Estimates, from a fitted model

# ML-estimated volume per atom [Å³]; ML-estimated melting point T_m [K]; ML-estimated Debye temperature [kelvin]; ML-estimated bulk modulus [gigapascals]
RbGdGeS$_4$ is 26 1302 210 27.0
As$_2$Ba$_2$Bi is 33 1267 180 41.7
VCuN$_2$ is 10.8 1594 480 174
KCoPO4F is 13.3 1146 420 58
Mn$_7$SnO$_{12}$ is 10.4 1653 510 173
RbY2CuSe4 is 26 1498 230 48.5
Pt2Co is 13.9 1768 300 241
LiEuBiH$_2$O$_2$ is 14.8 899 230 34.7
PbMg0.08Nb0.92O3 is 13.8 1381 320 97
CsRu$_2$ is 27 1013 140 47.3
PrP2I is 27 1392 230 45.4
Li$_2$MgCr$_2$H$_4$O$_{10}$ is 10.5 778 440 39.3
K$_4$SeI$_2$O$_4$ is 26 848 180 18.5
CaCdC$_4$Se$_4$N$_4$ is 22 602 180 14.4
Dy$_2$MgGe$_4$O$_{12}$ is 12.8 1727 450 131
KH$_2$WNO$_3$ is 14.2 768 240 21.8
BaGa$_2$C$_2$O$_8$ is 13.3 1292 350 57
SrTlAg$_3$ is 24 910 160 51
Al$_2$HgTe$_4$ is 31 1143 180 33.0
MnBi$_3$AsF$_{16}$ is 14.6 677 220 35.1
SiH$_6$C$_3$NCl$_5$O is 16.2 332 200 8.1
La$_4$MgBi$_2$Se$_{10}$ (Pbcm) is 27 1520 220 55
Mo$_{0.29}$W$_{0.71}$S$_2$ is 17.8 1578 270 56
HoAl3Sn2 is 22 1142 300 71
BaYbI4 is 43 1014 130 20.3
K$_4$Pt$_2$PO$_4$F$_9$ is 15.4 769 230 27.1
Hg$_4$H$_6$FO$_6$Tb is 12.9 711 200 47.5
Tl$_2$Li$_3$P$_3$S$_{12}$ is 23 785 210 21.8
CsC$_6$N$_8$H$_{10}$Cl$_4$ is 13.2 371 210 9.8
CsErGeSe$_4$ is 31 1247 160 22.0
CdGaRhO$_4$ is 11.7 1740 380 189
Ba$_2$NiGe$_3$ is 26 1264 230 46.4